{"compound": "MgVAu14", "space_group": "Imma", "method": "ML-HSE06", "estimated bandgap [eV]": 0.00}